# Properties predicted by machine learning for known or invented materials

U₃PaRb₄S₁₂ (No. 229) / ML-r2SCAN+rVV10 / CBM effective mass 4.9 m0
BaMg6Al3 (P21/c) / ML-r²SCAN / shear elastic modulus 23.4 GPa
Al₂CuLiS₄ (No. 82) / ML-r²SCAN / m_h* 3.8 m0
Hf3VMn8 (P3m1) / ML-r²SCAN / E_f -0.12 eV atom⁻¹
La4Tc6O19 (R-3m) / ML-HSE06 / estimated VBM–CBM gap 0.57 eV
LiSc9B4Se20 (P-3m1), (01-14) surface / an ML model of the study of adsorption in HSE06 (starting from r2SCAN's structures) / E_ad of S using HSE06 -0.27 eV
(100) Rb₂Se₅ surface (No. 12) / ML-r²SCAN / E_surf 0.17 J m-2
(122) Mo₂ULi₂O₁₀ surface (No. 2) / ML-r²SCAN / IP 7.93 eV